Estimated by a model fitted to DFT

| formula | space group | case | method | remark | result |
|---|---|---|---|---|---|
| polar orthorhombic HfO2 | - | substitutional phosphorus on the hafnium sublattice beside calcium replacing a hafnium atom | ML-estimated HSE06 | - | binding energy when E_F lies at the host's own trapped hole's level 1.09 eV |
| α-Al2O3 | - | Ca_Al-Se_O complex | ML-HSE06 | shallow levels aren't counted | transition level above valence band (+2/+1) 1.27 eV |
| ZnO | - | 0 state of mobile interstitial Ni, wurtzite | estimated HSE06 | - | migration barrier 0.78 eV |
| Si-I | - | one Zn atom in place of a host Si atom and the Zr_Si substitutional defect side by side | ML-predicted HSE06 | - | E_B (neutral) 0.85 eV |
| wurtzite BeO | P63mc | phosphorus in place of one oxygen atom beside substitutional barium on the beryllium sublattice | ML-estimated HSE06 | - | equilibrium binding energy at the valence band's top 1.56 eV |
| Si2N2O | Cmc21 | F interstitial in charge state +1, orthorhombic | ML-estimated r2SCAN | - | migration barrier 1.26 eV |
| wurtzite AlN | P63mc | As on N's site next to As on N's site | ML-estimated HSE06 | - | neutral binding energy 0.03 eV |
| monoclinic ZrO2 | - | interstitial copper paired with a copper atom at an interstitial site | surrogate HSE06 | shallow levels aren't counted | energy of the 0/-2 transition above the valence band top 4.87 eV |